Sc4Ta3Ga8Ni8W in P21/c by ML-r2SCAN → estimated band gap 0.00 eV
glassy Si0.55Al0.45ON0.52 by ML-r2SCAN+rVV10 (remark: a learned potential made the glass) → Young's modulus 156 GPa
Cu5Au6Si in Immm by ML-r2SCAN (remark: without LO-TO splitting) → highest zone-center phonon frequency 265 cm⁻¹
amorphous SiO2/HfO2 with a mixed-oxide dipole layer (75% Ac, 25% Ba) by ML-r2SCAN (remark: a learned potential made the glass; this method failed a lab check; the HfO2 is largely crystalline) → threshold shift -0.826 V